Estimates for ideal, clean interfaces

P-3m1 Ni2In3(0001) on R-3m Al4C3(0001) | ML-predicted r²SCAN+rVV10 (remark: this method failed a lab check: work of separation) | work of separation (WoS): 0.83 J/m2
tetragonal Dy2O2Te(101) covered by orthorhombic BaZnOS(001) | ML-predicted r²SCAN+rVV10 | work of separation (WoS): 0.81 J/m2
cubic LaNi2(110) covered by tetragonal Mo3B2(110) | ML-predicted r²SCAN+rVV10 | work of separation (WoS): 4.01 J/m2
P4/mmm MnPt(001) on Pnnm FeP2(010) | ML-predicted r²SCAN+rVV10 (remark: this method failed a lab check: work of separation) | work of separation (WoS): 2.93 J/m2
P4/mbm Ta3B2(110) on P42/mnm TaO2(100) | ML-predicted r²SCAN+rVV10 | work of separation (WoS): 2.94 J/m2
La(001) on VB(101) (CrB structure) | ML-predicted r²SCAN+rVV10 (remark: this method has passed no lab check, and failed one on pairs that react) | interfacial cleavage energy: 2.8 J/m2
cubic RuAl(100) covered by C49 HfGe2(010) | ML-predicted r²SCAN+rVV10 | work of separation (WoS): 4.82 J/m2
C11b TaNi2(110) covered by α-Ti3SiC2(0001) | ML-predicted r²SCAN+rVV10 | work of separation (WoS): 4.56 J/m2
cubic Pd3Sn(111) covered by CsCl-type HoRh(110) | ML-predicted r²SCAN+rVV10 | work of separation (WoS): 2.91 J/m2
interface between La(111) and Li2SiO3(100) | ML-predicted r²SCAN+rVV10 (remark: this method failed a lab check: a work of adhesion's change between two substrates) | interfacial cleavage energy: 0.69 J/m2
hexagonal close-packed Os(0001) covered by face-centered cubic Au(110) | ML-predicted r²SCAN+rVV10 | work of separation (WoS): 3.27 J/m2
orthorhombic AlInN2(100) [wurtzite (11-20)] covered by orthorhombic CoB(001) | ML-predicted r²SCAN+rVV10 (remark: this method failed a lab check: work of separation) | work of separation (WoS): 2.74 J/m2
I4/mmm TaNi2(112) on I4/mcm W5Si3(100) | ML-predicted r²SCAN+rVV10 | work of separation (WoS): 4.39 J/m2
tetragonal BaO2(001) covered by hexagonal LaGa2(0001) | ML-predicted r²SCAN+rVV10 (remark: this method failed a lab check: work of separation) | work of separation (WoS): 5.59 J/m2
tetragonal InGaSb2(100) [zincblende (110)] covered by chalcopyrite AgAlTe2(103) | ML-predicted r²SCAN+rVV10 | work of separation (WoS): 0.6 J/m2
monoclinic Hf2Te(001) covered by hexagonal La(0001) | ML-predicted r²SCAN+rVV10 | work of separation (WoS): 1.66 J/m2
interface between RuAl(110) and Ta2O5(110) | ML-predicted r²SCAN+rVV10 (remark: this method failed a lab check: a work of adhesion's change between two substrates) | interfacial cleavage energy: 1.35 J/m2
AlB2-type ThNi2(10-10) covered by body-centered cubic K(111) | ML-predicted r²SCAN+rVV10 | work of separation (WoS): 1.27 J/m2
cubic ZrO2(111) covered by β-TeO3(01-12) | ML-predicted r²SCAN+rVV10 | work of separation (WoS): 1.28 J/m2
orthorhombic LaAsTe(001) covered by tetragonal MgSiAs2(110) | ML-predicted r²SCAN+rVV10 | work of separation (WoS): 0.72 J/m2
body-centered cubic Ta(110) covered by α-Tl(10-10) | ML-predicted r²SCAN+rVV10 | work of separation (WoS): 2.23 J/m2
α-B6O(0001) covered by rutile-type RuO2(101) | ML-predicted r²SCAN+rVV10 (remark: this method failed a lab check: work of separation) | work of separation (WoS): 4.48 J/m2
interface between V(110) and Ti-terminated Ti2GaC(0001) | ML-predicted r²SCAN+rVV10 (remark: this method has passed no lab check, and failed one on pairs that react) | interfacial cleavage energy: 4.7 J/m2
rhombohedral ZnTiO3(0001) covered by SiO2(101) [I-42d] | ML-predicted r²SCAN+rVV10 | work of separation (WoS): 1.7 J/m2